{"formula": "CaCu5NiSbS6", "sg": "P2_12_12_1", "xc": "ML-r²SCAN", "ion-clamped dielectric constant (r²SCAN)": 12}
{"formula": "actinium tungsten oxide (Ac2WO6)", "sg": "Aea2", "xc": "ML-r²SCAN", "electronic part of the relative permittivity (ε_el)": 4.2}
{"formula": "Mg2CuH3O3F3", "sg": "C2/m", "xc": "ML-HSE06", "electronic part of the relative permittivity (ε_el)": 2.4}
{"formula": "NaPaTa3SeBr13", "sg": "P2_1/c", "xc": "ML-HSE06", "electronic part of the relative permittivity (ε_el)": 4.6}